LaV5B2IrRu5 (Amm2) by ML-DFT-r2SCAN -> average linear thermal expansion coefficient at room temperature 7 10⁻⁶/K
Si$_3$Ge(110) [diamond structure (100)]/digallium pentatelluride (121) heterostructure by ML-r²SCAN+rVV10 with HSE06 band edges -> valence band discontinuity ΔE$_v$ (positive if higher in the film) 0.4 eV
BrNi$_5$Pt$_7$ (Pbcn) by ML-DFT-r2SCAN -> predicted energy band gap 0.0 eV
B$_4$Rh$_8$Si$_5$ (Cmmm), interchange of one Rh atom and one Si atom, charge: 0 by ML-DFT-r2SCAN -> formation energy of a close antisite pair 2.0 eV
C24H16F4N2O4 (P-1) by ML-DFT-HSE06 -> predicted energy band gap 3.4 eV
olivine-type sodium tetrachlorozincate by ML-DFT-r2SCAN -> hole eff. mass 4 m_0
CoFeSb (100) (F$\bar{4}$3m) by ML-DFT-r2SCAN -> surface energy per unit area 1.4 J/m2
zirconia with a Nb$_3$Pt metal gate, with 7 interfacial O atoms per nm² by ML-DFT-r2SCAN (remark: a learned potential made the glass) -> work per unit area to separate the interface without relaxation 3.1 J/m2
ReTi$_2$ (0001) (P$\bar{3}$m1) by ML-DFT-r2SCAN -> E$_{vac}$ − E$_F$ 3.5 eV
zirconium contact to germanium(100) by ML-DFT-r2SCAN -> γ$_{int}$ -2.0 J/m2
Ag(La) alloy at 500 K by ML-DFT-r2SCAN -> ΔG$_{seg}$ (bulk → GB) -1.0 eV
MoNiSeO$_6$ homobilayer by ML-r²SCAN+rVV10 (remark: this method failed a lab check) -> ideal work of separation 0.47 J/m2
GeRuTi$_4$ (0001) (P3m1) by ML-DFT-r2SCAN -> E$_{vac}$ − E$_F$ 3.8 eV
Fd-3m LaNi2(111) on Pna21 CdP2(100) by ML-r²SCAN+rVV10 (remark: this method failed a lab check) -> work of separation W$_{sep}$ 2.0 J/m2
NiPt$_3$W$_2$ (R$\bar{3}$c) by ML-DFT-r2SCAN -> compression modulus 298 GPa
amorphous Si$_{19}$Sb$_7$Te$_{74}$ by ML-DFT-HSE06 (remark: a learned potential made the glass) -> predicted gap without tail states 1.5 eV
LiV(PO$_4$)F (LVPF) (P$\bar{1}$) by ML-r²SCAN+U and HSE06 -> static dielectric constant ε$_0$ 9
Cu$_2$In$_2$STe$_3$ (C2), zinc dopant on a copper site (Zn$_{\mathrm{Cu}}$) by ML-DFT-HSE06 (remark: further charges may be stable) -> donor level (0/+) above E$_v$ 1.0 eV
LaCu$_2$ contact to zinc telluride (001) by ML-r²SCAN with HSE06 band edges (remark: this method failed a lab check) -> Schottky barrier to the conduction band 0.6 eV
discandium carbide (0001) contact to SrCaSn(001) by ML-r²SCAN+rVV10 with HSE06 band edges (remark: this method failed a lab check) -> Schottky barrier to the conduction band 0.3 eV
Ni(111) on CaTiO3(001) (orthorhombic perovskite structure) by ML-r²SCAN+rVV10 with HSE06 band edges -> Schottky barrier to the conduction band 0.3 eV
B$_2$Bi$_2$NiO$_7$ (Pba2) by ML-DFT-r2SCAN -> static dielectric constant ε$_0$ 19
Al$_{0.6875}$Ga$_{0.3125}$N/In$_{0.1875}$Al$_{0.8125}$N heterojunction on AlN(0001) by ML-HSE06+SOC (remark: this method failed a lab check) -> conduction band discontinuity ΔE$_c$ (positive if higher in the second layer) -0.7 eV
RaSr7Ca2O10 (Pmmn) by ML-PBE0 -> ε$_∞$ 3.4
F$_{12}$In$_3$KRbTl (P3), vacant indium site (Va$_{\mathrm{In}}$) by ML-r²SCAN with HSE06 band edges (remark: further charges may be stable) -> donor level (0/+) above E$_v$ 1.1 eV
amorphous Ti$_{0.53}$Nb$_{0.47}$O$_{0.442}$N$_{1.195}$ by ML-DFT-r2SCAN (remark: a learned potential made the glass) -> low-frequency dielectric constant 35
C$_{12}$H$_{21}$ClNb$_2$O (P$\bar{1}$) by ML-r²SCAN+rVV10 -> m$_e$* 18 m_0
AsRu$_3$Sn$_6$ (P$\bar{3}$m1) by ML-DFT-r2SCAN -> predicted energy band gap 0.0 eV
Ca$_2$O$_4$Ti (010) (Pnma), from the bulk band edges by ML-DFT-r2SCAN -> ionization energy 6.0 eV
Dy(OH)$_3$ (dysprosium trihydroxide) (P6$_3$/m), (10$\bar{1}$0) facet by ML-DFT-r2SCAN -> surface energy per unit area 0.4 J/m2
Ca$_2$O$_8$SrV$_2$ (R3m) by ML-DFT-r2SCAN -> shear modulus μ 36 GPa
ordered Zn$_7$Ga$_{0.5}$Al$_{0.5}$ (100) (P4/mmm) by ML-DFT-r2SCAN -> surface energy per unit area 0.8 J/m2